Estimates for ideal, clean interfaces

[estimated r2SCAN+rVV10] film of Cu(111) on LaScO₃(001) (remark: this method failed a lab check: a work of adhesion's change between two substrates): interface separation energy = 1.21 J/m^2
[estimated r2SCAN+rVV10] Mo(110) (Im-3m)/Hf₅Si₃(10-10) (P6₃/mcm) interface: work of separation per unit area = 5.32 J/m^2
[estimated r2SCAN+rVV10] LiPd(10-10) (P-6m2)/Rh₂P(111) (Fm-3m) interface: work of separation per unit area = 2.71 J/m^2
[estimated r2SCAN+rVV10] Fm-3m Au(100) on I4/mmm Ba4As2O(110) (remark: this method failed a lab check: work of separation): work of separation per unit area = 1.34 J/m^2
[estimated r2SCAN+rVV10] P42/mnm CoGa3(001) on P-4m2 InGaSb2(001) [zincblende (100)] (remark: this method failed a lab check: work of separation): work of separation per unit area = 1.76 J/m^2
[estimated r2SCAN+rVV10] Tc(0001) (P6₃/mmc)/GaP(110) (F-43m) interface (remark: this method failed a lab check: work of separation): work of separation per unit area = 2.8 J/m^2
[estimated r2SCAN+rVV10] TaN(11-20) (P-62m)/Hf₃Al₃C₅(0001) (P6₃/mmc) interface: work of separation per unit area = 3.47 J/m^2
[estimated r2SCAN+rVV10] Mo₂B(001) (I4/mcm)/YMg(100) (Pm-3m) interface: work of separation per unit area = 4.01 J/m^2
[estimated r2SCAN+rVV10] Er(10-11) (P6₃/mmc)/Mo₂GaC(0001) (P6₃/mmc) interface: work of separation per unit area = 3.9 J/m^2
[estimated r2SCAN+rVV10] LaB₆(111) (Pm-3m)/BaI₂(001) (Pnma) interface (remark: this method failed a lab check: work of separation): work of separation per unit area = 0.5 J/m^2
[estimated r2SCAN+rVV10] P63/mmc ZrNi3(10-10) on I-42d MgGeAs2(110) (remark: this method failed a lab check: work of separation): work of separation per unit area = 2.75 J/m^2
[estimated r2SCAN+rVV10] YOF(0001) (R-3m)/RbTmO₂(0001) (R-3m) interface: work of separation per unit area = 0.18 J/m^2
[estimated r2SCAN+rVV10] film of Bi(0001) on SrMoO₄(112) (remark: this method failed a lab check: a work of adhesion's change between two substrates): interface separation energy = 0.34 J/m^2
[estimated r2SCAN+rVV10] Pm-3m VTc(100) on F-43m CdTe(100) (remark: this method failed a lab check: work of separation): work of separation per unit area = 2.34 J/m^2
[estimated r2SCAN+rVV10] P4/nmm Bi2OS2(001) on Pm-3m BaSnO3(110): work of separation per unit area = 0.75 J/m^2
[estimated r2SCAN+rVV10] Rh(111) (Fm-3m)/MgAg(110) (Pm-3m) interface: work of separation per unit area = 3.48 J/m^2